Estimates for ideal, clean interfaces

cubic NbN(100) on cubic YNiBi(110) / surrogate r2SCAN+rVV10 (remark: this method failed a lab check: work of separation) / work of separation 1.6 J/m²
orthorhombic PtGe(001) on cubic ThGe(100) / surrogate r2SCAN+rVV10 / work of separation 2 J/m²
monoclinic MoO2(100) on hexagonal TaSi2(0001) / surrogate r2SCAN+rVV10 / work of separation 2.2 J/m²
P63/mmc Mg(10-11) on P41212 SiO2(001) / surrogate r2SCAN+rVV10 (remark: this method failed a lab check: work of separation) / work of separation 2.1 J/m²
P6/mmm MgB2(10-11) on P21/m ZrS3(001) / surrogate r2SCAN+rVV10 (remark: this method failed a lab check: work of separation) / work of separation 1 J/m²
Pm-3m ThRh3(100) on I4/mcm Ba3TiS5(001) / surrogate r2SCAN+rVV10 (remark: this method failed a lab check: work of separation) / work of separation 1.7 J/m²
rhombohedral Sr3V2O8(01-12) on orthorhombic Sb2S3(100) / surrogate r2SCAN+rVV10 / work of separation 0.4 J/m²
cubic ZnSe(110) on rhombohedral NaTmS2(10-14) / surrogate r2SCAN+rVV10 / work of separation 0.5 J/m²
cubic Rh(111) on tetragonal V3B2(110) / surrogate r2SCAN+rVV10 / work of separation 6.1 J/m²
Sr(111) deposited on IrO2(110) / surrogate r2SCAN+rVV10 (remark: this method has passed no lab check, and failed one on pairs that react) / work of separation 3.5 J/m²
hexagonal Ti2AlC(0001) on tetragonal Pt2Si(112) / surrogate r2SCAN+rVV10 / work of separation 4.6 J/m²
P63/mmc Ta2AlC(0001) on Fm-3m RbH(110) / surrogate r2SCAN+rVV10 (remark: this method failed a lab check: work of separation) / work of separation 0.6 J/m²